# Estimates from a network trained on simulations for materials that may not exist (not calculations)

We ran ML-HSE06 with spin–orbit coupling on the junction between GaSb0.6875P0.3125 and InP0.6875As0.3125, strained to GaSb (001) (remark: this method failed a lab check) and found that its hole barrier from the first layer into the second is 0.6 eV.
We ran ML-HSE06 with spin–orbit coupling on the junction between In0.5Al0.1875Ga0.3125As0.375P0.625 and Al0.0625Ga0.9375As0.1875Sb0.8125, strained to InP (110) (remark: this method failed a lab check) and found that its hole barrier from the first layer into the second is -1.0 eV.
When the junction between Al0.625Ga0.375As0.3125P0.6875 and Al0.125Ga0.875As0.5625Sb0.4375, strained to GaSb (110) is calculated with ML-HSE06 with spin–orbit coupling (remark: this method failed a lab check), the hole barrier from the first layer into the second is -0.5 eV.
We ran ML-HSE06 with spin–orbit coupling on GaAs0.5P0.5/In0.6875Al0.3125P on AlAs(001) (remark: this method failed a lab check) and found that its hole barrier from the first layer into the second is 0.4 eV.
When the junction between Al0.25In0.75As and MgTe0.6875S0.3125, strained to InP (001) is calculated with ML-HSE06 with spin–orbit coupling (remark: this method failed a lab check), the hole barrier from the first layer into the second is 0.6 eV.
When AlSb/InP on InP(001) is calculated with ML-HSE06 with spin–orbit coupling (remark: this method failed a lab check), the hole barrier from the first layer into the second is 0.9 eV.
When In0.3125Al0.6875As0.5625P0.4375/AlAs on GaAs0.75Sb0.25(001) is calculated with ML-HSE06 with spin–orbit coupling (remark: this method failed a lab check), the hole barrier from the first layer into the second is 0.0 eV.
We ran ML-HSE06 with spin–orbit coupling on the junction between Si0.6875Ge0.21875Sn0.09375 and Ge0.5Si0.5, strained to Si0.75Ge0.25 (001) (remark: this method failed a lab check) and found that its hole barrier from the first layer into the second is 0.1 eV.